Crystal & Space group & System & Theory & Remark & Result \\
\hline
amorphous Si₁₅.₂Al₁₂.₁La₁₀.₆O₅₇.₁N₅ & - & - & ML-r²SCAN & a learned potential made the glass & formation energy per atom -3.1 eV per atom \\
amorphous germanium-silicon-selenium (22 at.% Ge, 43 at.% Si and 35 at.% Se) & - & - & ML-r2SCAN with HSE06's shift & a learned potential made the glass; this method failed a lab check & estimated optical band gap (Tauc) 1.2 eV \\
MoSSe monolayer (Se side down)/RuAl (110) & - & - & ML-r2SCAN+rVV10 & - & rigid work of separation 1.3 J/m² \\
Re in Pt at 550 K & - & - & ML-r²SCAN & - & free energy of solute segregation to grain boundaries 0.0 eV \\
amorphous indium-germanium-tellurium-sulfur (22 at.% In, 15 at.% Ge, 39 at.% Te and 24 at.% S) & - & - & ML-r2SCAN+rVV10 & a learned potential made the glass & formation energy per atom -0.3 eV per atom \\
tetragonal silver aluminum sulfide & I4̄2d & Si dopant on an Al site (SiAl) & ML-r2SCAN with HSE06 band edges & further charges may be stable & donor level (+1/0) above Ev 2.9 eV \\
amorphous Hf67W24Al9 oxide & - & - & ML-r2SCAN+rVV10 & a learned potential made the glass & mass density (ρ) 7.8 g/cc \\
monoclinic GaGeTe₃ & C2/m & - & ML-r2SCAN+rVV10 & - & formation energy -0.2 eV per atom \\